Estimates for ideal, clean interfaces

ML-estimated r2SCAN+rVV10 gives Ni₃S₂ (101̄1)/TiIr₃ (100) a work of separation of 3.57 J/m².